Properties predicted by machine learning for real and hypothetical materials (not simulated directly)

ML-DFT (r2SCAN) gives amorphous Si0.61Hf0.14Sr0.12Mg0.13O0.8N0.63 (remark: a learned potential made the glass) a static relative permittivity εr of 10.1.